a-Si₀.₇₅Y₀.₂₅OxNy (N/(N+O) = 0.77); ML-r2SCAN with HSE06's shift (remark: a learned potential made the glass; this method failed a lab check); estimated Tauc gap energy ET 4.26 eV
BaF₂(110) covered by Cu(111); ML-r2SCAN+rVV10 (remark: this method failed a lab check); ideal work of separation 0.38 J m-2
La₉Sc₂Si [P4/mmm, #123]; ML-r2SCAN meta-GGA; estimated band gap 0.00 eV
amorphous W47Zr35Al13Cu5; ML-r2SCAN meta-GGA (remark: a learned potential made the glass; the modulus is about 15% above a fully relaxed glass's); Young's modulus 126 GPa
LiSn₂As₃(010) slab [Cc, #9]; ML-r2SCAN meta-GGA; E_surf 0.60 J m-2
Nb2CrGa [F-43m]; ML-r2SCAN, quasi-harmonic to first order; average linear CTE at 300 K (r2SCAN) 9.1 ×10⁻⁶ K⁻¹
Ba₂Fe₂GeO₇ [P2₁, #4]; ML-r2SCAN meta-GGA; bulk elastic modulus 80 GPa
InGa2WN5 [Pnnm], at 300 K; ML-r2SCAN meta-GGA; lattice thermal conductivity without isotope scattering 21.7 W/(m·K)
ordered K₂NaSb₀.₅As₀.₅ [P-6m2, #187]; ML-r2SCAN meta-GGA; r2SCAN electronic dielectric constant 6.17
Ga2S3 [I4cm]; ML-r2SCAN meta-GGA; formation energy per atom -0.80 eV/atom
La₂Pt₂Au₃ [C2/m, #12]; ML-r2SCAN meta-GGA; formation energy per atom -0.90 eV/atom
VTe₂ contact to ML WSi₂N₄; ML-r2SCAN+rVV10 with HSE06 band edges (remark: this method failed a lab check); Schottky barrier to the conduction band 1.78 eV
Li₁₂Nd₂InNi₅ [Immm, #71]; ML-r2SCAN meta-GGA; elastic shear modulus 17.5 GPa
Sb [R-3m], dilute W solute; ML-r2SCAN+rVV10; impurity solution energy relative to its pure element 3.23 eV
B₆TeO₁₂ [R-3, #148], temperature: 300; ML-r2SCAN meta-GGA; Tr(κL)/3 of the isotopically pure material at 300 K (BTE, r2SCAN functional) 4.1 W/(m·K)
rhombohedral RbLuS₂(0001)/bcc W(111); ML-r2SCAN+rVV10 (remark: this method failed a lab check); ideal work of separation 0.42 J m-2
Ca₁₁LaCd₁₀As₉Se₉ [Cm, #8]; ML-r2SCAN+rVV10; elastic shear modulus 29.7 GPa
amorphous Si68Ge32 oxynitride with 23% N; ML-r2SCAN meta-GGA (remark: a learned potential made the glass); estimated electronic gap counting tail states 3.18 eV
a-H₄₁N₁₇O₃Si₃₉ (mass density 2.432 g cm⁻³); ML-r2SCAN meta-GGA (remark: a learned potential made the glass); DC dielectric constant 9.3
Cs₂MnF₆ [P4₂/mnm, #136]; ML-r2SCAN0; low-frequency dielectric constant 5.52
monolayer ZrSe3 on As(0001); ML-r2SCAN+rVV10; rigid work of separation 0.35 J m-2
Ba₃Ca₂Sn₄O₁₃ [P4/mmm, #123]; ML-HSE06 hybrid DFT; estimated band gap 3.01 eV
cubic HfO₂(110)/cubic ScF₃(110); ML-r2SCAN+rVV10 (remark: this method failed a lab check); ideal work of separation 1.80 J m-2
amorphous Bi61Sb39 oxide; ML-r2SCAN+rVV10 (remark: a learned potential made the glass); mass per unit volume 7.54 g cm⁻³